| Crystal | Theory | Remark | Barrier height for electrons going from the first layer to the second layer [eV] |
|---|---|---|---|
| AlP0.25As0.75/In0.3125Al0.4375Ga0.25As0.625P0.375 interface, (001) orientation, at the in-plane lattice constant of GaAs | ML-HSE06 + SOC | this method failed a lab check | 0.28 |
| Ga0.875Al0.125Sb/Ga0.0625Al0.9375Sb interface, (001) orientation, at the in-plane lattice constant of In0.125Al0.875Sb | ML-HSE06 + SOC | this method failed a lab check | 0.51 |
| In0.8125Ga0.1875As0.5625P0.4375/In0.875Al0.125As on In0.25Al0.75Sb(001) | ML-HSE06 + SOC | this method failed a lab check | -0.02 |
| Ge/Al0.6875Ga0.3125As0.9375P0.0625 interface, (110) orientation, at the in-plane lattice constant of Cd0.625Mg0.375S | ML-HSE06 + SOC | this method failed a lab check | 0.52 |
| In0.6875Al0.3125As0.375Sb0.625/In0.5625Al0.4375Sb on GaSb(001) | ML-HSE06 + SOC | this method failed a lab check | 0.53 |
| InP/GaSb0.125As0.875 interface, (110) orientation, at the in-plane lattice constant of GaAs | ML-HSE06 + SOC | this method failed a lab check | 0.11 |
| InAs0.875P0.125/AlAs0.375Sb0.625 on GaAs(001) | ML-HSE06 + SOC | this method failed a lab check | 0.60 |
| GaP0.25As0.75/GaP0.4375As0.5625 interface, (001) orientation, at the in-plane lattice constant of Al0.4375Ga0.5625As | ML-HSE06 + SOC | this method failed a lab check | 0.12 |
| AlAs/AlP0.3125As0.6875 interface, (001) orientation, at the in-plane lattice constant of GaAs | ML-HSE06 + SOC | this method failed a lab check | -0.15 |
| AlP/GaSb0.25As0.75 interface, (001) orientation, at the in-plane lattice constant of In0.375Ga0.625As | ML-HSE06 + SOC | this method failed a lab check | 0.18 |
| Al0.25In0.75As/GaP0.6875As0.3125 interface, (001) orientation, at the in-plane lattice constant of GaAs | ML-HSE06 + SOC | this method failed a lab check | 0.42 |
| In0.9375Al0.0625As0.875Sb0.125/In0.875Ga0.125As0.8125P0.1875 interface, (001) orientation, at the in-plane lattice constant of GaSb | ML-HSE06 + SOC | this method failed a lab check | 0.00 |